Properties predicted by machine learning for real and hypothetical materials (not first-principles results).

cubic elpasolite Cs2F6GdNa by ML-DFT (r2SCAN) -> energy separation to the next valence band of the same spin 0.000 eV
CoO12P3V2 (C2, monoclinic) by ML-r2SCAN+U -> energy separation to the next valence band of the same spin 0.122 eV